Surrogate-model predictions

Compound	Symmetry	Case	Functional	Remark	Result
4H-SiC	-	B at a site normally held by C and the Cr interstitial side by side	estimated HSE06	shallow levels aren't counted	CBM-referenced depth of ε(+1/0) 1.28 eV
monoclinic HfO2	-	Cu occupying one Hf site and the Sc-on-Hf substitution side by side	ML-predicted HSE06	shallow levels aren't counted	ε(0/-1) measured down from the conduction band edge 4.84 eV
HfZrO4	Pc	complex of one Na atom in an interstitial position and substitutional Cu on the Zr site at nearest-neighbour separation, an ordered alloy	ML-HSE06	shallow levels aren't counted	location of ε(+1/0) above the valence band edge 0.69 eV
alpha-quartz GeO2	-	Ca_Ge-Zr_Ge pair	surrogate HSE06	-	complex binding energy for total charge 0 0.88 eV
crystalline InGaZnO4, with Ga and Zn ordered in rows	-	complex of one Be atom in place of a host Zn atom and Ag substituting for Zn at nearest-neighbour separation	surrogate HSE06	shallow levels aren't counted	0/-1 thermodynamic level (from VBM) 1.07 eV
silicon	-	cobalt atom at an interstitial site beside phosphorus on the silicon site	ML-estimated HSE06	-	energy released by the reaction P_Si(+1) + Co_i(+1) → P_Si–Co_i(+2) -0.53 eV
rhombohedral LaAlO3	-	B replacing a La atom paired with a Cl_O substitution	ML-HSE06	-	association energy for B_La(0) + Cl_O(+1) → B_La–Cl_O(+1) 1.18 eV
ZB GaAs	-	La substituting for Ga paired with a missing Ga atom	ML-predicted HSE06	-	fixed-charge binding energy for La_Ga(0) + v_Ga(-2) → La_Ga–v_Ga(-2) 0.52 eV
2H-AlN	-	interstitial Be atom next to C on the N sublattice	ML-HSE06	-	binding energy evaluated at the conduction band's bottom 0.35 eV
CdTe	-	Sn_Cd with a neighbouring V_Cd in the -2 charge state, zinc-blende	surrogate r2SCAN	-	energy barrier for diffusion (excluding formation) 1.34 eV
α-Al2O3	-	K on Al's site next to Y on Al's site	ML-estimated HSE06	shallow levels aren't counted	(+2/+1) level measured from the valence band maximum 0.41 eV
WSe2	-	mobile interstitial Cr, q = 0, bulk 2H	ML-predicted HSE06	-	energy barrier for diffusion (excluding formation) 0.96 eV